Estimated by a model fitted to DFT

## α-quartz SiO2, interstitial F atom and a vacancy left by a missing Si atom on neighbouring sites
surrogate HSE06 results
E_B (neutral): 2.23 eV

## wurtzite GaN (P63mc), nearest-neighbour pair of a single Ti atom replacing Ga and an extra Na atom between lattice sites
estimated HSE06 results
neutral binding energy: 0.17 eV

## polar orthorhombic HfO2, Li_Hf-Y_Hf pair
ML-predicted HSE06 results
binding energy (positive if they attract) (Li_Hf(+1) + Y_Hf(0) → Li_Hf–Y_Hf(+1)): 1.06 eV

## rhombohedral LaAlO3 (R-3c), Lu at a La site next to interstitial Fe
ML-predicted HSE06 results
binding energy for Lu_La(0) + Fe_i(+3) → Lu_La–Fe_i(+3): 0.35 eV